Properties predicted by machine learning for materials that may not exist (not first-principles results):

Compound  Space group  Theory  Shear modulus [GPa]
CaMg8Cu3Si  Cmmm  ML-r²SCAN  30.4